# Values estimated by a neural network for possibly hypothetical materials

When BiLaTeO6 [P312] is calculated with ML-GGA-PBEsol, the formation energy is -1.85 eV per atom.